Values estimated by a neural network (not simulated directly)

Compound, Symmetry, Theory, Hole DOS mass m_dh [m_0]
orthorhombic YB5O9, "C222, no. 21", ML-DFT (r2SCAN), 7.7